{"compound": "La3ZrB8", "space_group": "P6/mmm", "method": "ML-r2SCAN, quasi-harmonic to first order", "mean linear thermal expansion at 300 K by r2SCAN [10⁻⁶/K]": 7.4}
{"compound": "monolayer MoTe2 on Ta2Se", "method": "ML-r2SCAN+rVV10 with HSE06 band edges", "remark": "this method failed a lab check", "electron barrier [eV]": 0.30}
{"compound": "SnZn2Zr2(111) slab", "space_group": "No. 83", "method": "ML-RPBE", "adsorption energy of N by RPBE [eV]": -1.76}
{"compound": "rhombohedral CaCN2 (11-20)/rhombohedral RbDyO2 (10-14) interface, fit 2", "method": "ML-r2SCAN+rVV10 with HSE06 band edges", "remark": "4f levels left out", "valence offset (film less substrate) [eV]": 0.58}